Read every value below as a machine-learned estimate of what the stated method would give, not as a calculation or measurement. Some random noise has been added.

Result for the Os(0001)/rutile-structured GeO2(110) stack with fluorine at 0.42 monolayer coverage between the layers (remark: this method failed a lab check: a work of adhesion's change between two substrates), ML-predicted r2SCAN+rVV10 level, work of separation: 1.59 J/m^2.
Note on a film of Rh(001) on polar orthorhombic hafnia-structured ZrO2(100) with nitrogen at a coverage of 1/2 ML at the interface (remark: this method failed a lab check: a work of adhesion's change between two substrates): film-substrate work of separation (including relaxation, with the impurity remaining on the surface where it is more stable) with ML-predicted r2SCAN+rVV10 is about 1.05 J/m^2.
For the work of separation (relaxed separated slabs minus the joined interface, per unit area, with the impurity on its preferred side) for the interface between Ni(111) and Hf-ended SrHfO3(101) containing sulfur at 7.5 atoms per nm² (remark: this method failed a lab check: a work of adhesion's change between two substrates), the ML-predicted r2SCAN+rVV10 value is 0.74 J/m^2.
As for Ag(111) in contact with LaAlO3(10-14) across an interface containing an amount of fluorine equivalent to 0.36 ML (remark: this method failed a lab check: a work of adhesion's change between two substrates), the relaxed work of separation (impurity left on the energetically preferred surface) with ML-predicted r2SCAN+rVV10 comes out at about 1.65 J/m^2.
ML-predicted r2SCAN+rVV10 separation energy per unit area (after relaxation, impurity kept on the side that minimizes the energy) for the Cu(001)/ZrO2-ended BaZrO3(001) interface with 4.5 atoms/nm² of fluorine (remark: this method failed a lab check: a work of adhesion's change between two substrates): about 1.0 J/m^2.
The table lists the ML-predicted r²SCAN relaxed work of separation for In(101) bonded to C54-structured TiSi2(010) with 0.78 ML of boron in between (remark: not checked against measurements) as about 0.79 J/m^2.
Method: ML-predicted r²SCAN; property: relaxed work of separation (impurity left on the energetically preferred surface); structure: CuAu(101) on C54-structured TiSi2(111) with 0.60 ML of nitrogen trapped beneath the film (remark: not checked against measurements); value: about 1.44 J/m^2.
ML-predicted r²SCAN predicts the relaxed work of separation (impurity left on the energetically preferred surface) for the CuAu(101)/Ru-ended RuSi(111) interface after the addition of boron at a coverage of 0.19 ML (remark: not checked against measurements) to be 2.29 J/m^2.
According to ML-predicted r2SCAN+rVV10, the relaxed separation work (lower of the values for leaving the impurity on the film or on the substrate) for the interface between Rh(111) and OsO2(101) containing an amount of titanium equivalent to 2/3 ML (remark: this method has passed no lab check, and failed one on pairs that react) equals 4.9 J/m^2.
For an interface holding chlorine at a coverage of 3/4 ML between Al3Sc(111) and Ti-ended TiB2(0001) (remark: this method has passed no lab check, and failed one on pairs that react), the separation energy per unit area (after relaxation, impurity kept on the side that minimizes the energy) at the ML-predicted r2SCAN+rVV10 level of theory is 0.4 J/m^2.
With the ML-predicted r2SCAN+rVV10 functional, the relaxed separation work (lower of the values for leaving the impurity on the film or on the substrate) for Ru(0001) deposited over 0.55 ML of fluorine on Ti-ended PbTiO3(100) (remark: this method failed a lab check: a work of adhesion's change between two substrates) works out to 1.3 J/m^2.
ML-predicted r2SCAN+rVV10 work of separation (relaxed separated slabs minus the joined interface, per unit area, with the impurity on its preferred side) for Ru(0001) deposited over hydrogen at an areal density of 12.5 nm^-2 on O-ended PdCoO2(0001) (remark: this method has passed no lab check, and failed one on pairs that react): 1.7 J/m^2.
The short answer is that the ML-predicted r2SCAN+rVV10 impurity-modified work of separation for the Hf(0001)/polar orthorhombic hafnia-structured ZrO2(210) interface after the addition of 12.9 atoms of nitrogen per square nanometre (remark: this method failed a lab check: a work of adhesion's change between two substrates) is 1.9 J/m^2.
Here the work of separation (relaxed separated slabs minus the joined interface, per unit area, with the impurity on its preferred side) for the Cr(110)/TaN-ended ε-TaN-structured TaN(11-21) stack with 1.1e15 oxygen atoms per square centimetre between the layers (remark: this method has passed no lab check, and failed one on pairs that react) is given by ML-predicted r2SCAN+rVV10 as 1.9 J/m^2.
Method: ML-predicted r2SCAN+rVV10; property: work of separation after relaxation; structure: Al(111) deposited over 11.5 oxygen atoms per square nanometre on B-ended ZrB2(0001) (remark: this method has passed no lab check, and failed one on pairs that react); value: 2.10 J/m^2.
